# Approximate values from a learned model (not first-principles results)

Crystal, Symmetry, Case, Theory, Remark, Result
Ca2Ni3PtAs4, P-4m2, -, ML-DFT-r2SCAN, -, shear modulus 33.7 GPa
LiAu2SeS4, P1, calculated at 300 K, ML-DFT-r2SCAN, -, isotopically pure lattice thermal conductivity 1.19 W/(m K)
Mg2PdGa3, P63/mmc, -, ML-DFT-r2SCAN, -, bulk modulus 87 GPa
TaInMn2, Fm-3m, -, ML-DFT-r2SCAN, -, bulk modulus 109 GPa
Pnma Pt3Ge2(001) contact on P21/c La2Si2O7(011), -, -, ML-r2SCAN+rVV10 with HSE06 band edges, this method failed a lab check, electron barrier 3.97 eV
amorphous Si71Mg18Y11 oxynitride with 36% N, -, -, ML-DFT-HSE06, a learned potential made the glass, estimated gap with tail states 4.46 eV
amorphous SiO2/HfO2 with an oxide layer of 50% Lu and 50% Mo, -, -, ML-DFT-r2SCAN, a learned potential made the glass; this method failed a lab check; the HfO2 is largely crystalline, threshold shift -0.119 V
a-ZrO2/largely disordered WZr interface, -, -, ML-DFT-r2SCAN, a learned potential made the glass, unrelaxed work of separation 4.37 J/m²